# Estimates from a network trained on simulations for possibly hypothetical materials (not simulated directly)

- LiLaNi [Pnma]: ML-r²SCAN DOS at the Fermi level 0.527 per eV per atom
- SrNiSi [Pnma]: ML-r²SCAN hyperbolic bandwidth 0.000 eV
- Ba4RhN3 [Pmm2]: ML-r²SCAN CIELAB lightness L* 61.2
- Y12SnSi4S28 [P1]: ML-r2SCANh D_calc 3.80 g/cc
- YFePt3B [I4mm]: ML-r²SCAN Young's modulus (Y) 169 GPa
- Ca2IrPt3Al4 [P-4m2]: ML-r²SCAN formation energy per atom including spin-orbit coupling -1.04 eV/atom
- Ca2ScGe3 [Fmmm]: ML-r²SCAN total DOS at the Fermi energy calculated with SOC 0.380 per eV per atom
- C12H17Ag3O2 [P-1]: ML-r2SCAN+rVV10 gap to the next-higher conduction band 0.22 eV
- FrFe(SeS4)2 [R-3]: ML-r2SCAN+U ab-plane effective electron mass 4.2 mₑ
- BaBi2Nb2O9 [I4/mmm]: ML-r2SCAN shifted to the HSE06 gap long-wavelength index of refraction 2.34
- Hf3TiCo4Pt4 [Imm2]: ML-r²SCAN real dielectric function ε_1(633 nm) 7.6
- V5Nb7 [C2/m]: ML-r²SCAN ω_p,min 3.77 eV
- Rb3V2Br9 [P6_3/mmc]: ML-r2SCAN+U+rVV10 shifted to the HSE06 gap static electronic birefringence 0.0205
- Li6MgSe4 [P-42m]: ML-r²SCAN maximum d_33 over all directions 4.4 pC/N
- NaBaRhF6 [P-31c]: ML-r2SCAN shifted to the HSE06 gap maximum theoretical PV efficiency for a 0.5-micrometer-thick absorber (direct absorption only) 0.0 %
- YPtAl3 [Fm-3m]: ML-r²SCAN D_calc 6.58 g/cc